Properties predicted by machine learning for known or invented materials:

We ran ML-r2SCAN meta-GGA on La10YbMg6NbPd [P3] and found that its hyperbolic bandwidth is 0.000 eV.
When InSi2Se6 [R3] is calculated with ML-r²SCAN+rVV10, the cV(298 K) is 0.320 J g⁻¹ K⁻¹.
We ran ML-r²SCAN+rVV10 on C14H16O3S [P-1] and found that its AU is 3.6.
When monoclinic Zr-Mo-Ga compound ZrMoGa3 [Cm] is calculated with ML-r2SCAN meta-GGA, the DFT+SOC formation energy is -0.37 eV per atom.
We ran ML-r2SCAN meta-GGA on monoclinic Mn-Ir compound Mn3Ir7 [C2/m] and found that its absolute value of the spin polarization at EF is 0.3 %.
When LaRh2(100) on a SiC(110) (F-43m) substrate is calculated with ML-r²SCAN+rVV10, the shortest nearest-neighbour distance across the interface is 2.09 angstrom.
We ran ML-r²SCAN+rVV10 on triclinic Y2AlNi4BiSe10 [P1] and found that its energy of cohesion is 4.37 eV per atom.
We ran ML-r2SCAN meta-GGA on monoclinic La2V3Sn16Pb24O15 [C2/m] and found that its smallest intraband plasma frequency is 0.61 eV.
When trigonal BaSrPt2Sb2 (barium strontium platinum antimonide) [P-3m1] is calculated with ML-r2SCAN meta-GGA, the ε2 at 3 eV excluding the intraband (Drude) term is 4.43.
When tetragonal Cu-Ag-Zn-Ga compound CuAgZnGa [P4_2/mmc] is calculated with ML-r2SCAN meta-GGA, the spectral reflectance R(λ) at 650 nm is 72.5 %.
We ran ML-r²SCAN shifted to the HSE06 gap+SOC on tetragonal GdBV2O8 [I-4m2] and found that its refractive index extrapolated to infinite wavelength is 2.07.
When Fm-3m NaBr(100) on Pm-3m CsPbF3(100) is calculated with ML-r²SCAN+rVV10, the shortest nearest-neighbour distance across the interface is 2.37 angstrom.